Machine-learning estimates, not calculations

| Formula | Symmetry | Case | Functional | Remark | Result |
|---|---|---|---|---|---|
| alpha-Al2O3 | - | Cd on the Al site paired with interstitial C | surrogate HSE06 | shallow levels aren't counted | +3/+1 level relative to the VBM 2.63 eV |
| monoclinic HfO2 | P21/c | magnesium on the hafnium site next to molybdenum on the hafnium site | ML-estimated HSE06 | - | binding energy (positive if they attract) (between neutral defects) 4.34 eV |
| SiC | F-43m | Sc_Si-V_Si pair carrying total charge -1, 3C | ML-estimated r2SCAN | - | migration barrier 4.49 eV |
| monoclinic ZrO2 | - | interstitially diffusing Nb in the +2 charge state | ML-estimated r2SCAN | - | migration enthalpy 2.55 eV |